These calculated values have been blurred a little, so none is exact

sinoite (Si2N2O), complex of N on the O sublattice and N occupying one O site at nearest-neighbour separation by approximate HSE06 -> pair binding energy at total charge -2 -0.5 eV
wurtzite GaN (P63mc), B on Ga's site next to a vacancy of Ga by approximate HSE06 (remark: B_Ga–v_Ga can rearrange into a lower defect) -> stabilization energy of the pair in B_Ga(0) + v_Ga(-3) → B_Ga–v_Ga(-3) 0.15 eV
α-quartz SiO2, As on Si's site next to C on O's site by approximate HSE06 (remark: As_Si–C_O can rearrange into a lower defect) -> pair binding energy for a Fermi level at mid-gap 2.99 eV
monoclinic Ga2O3, S on the O sublattice next to Al occupying one Ga site by approximate HSE06 (remark: Al_Ga–S_O(+6) can rearrange into a lower defect; Al_Ga–S_O(+6) may not be converged; the host may rearrange around Al_Ga–S_O(+4); the host may rearrange around Al_Ga–S_O(+6)) -> transition level for +6/+4 relative to the VBM 0.55 eV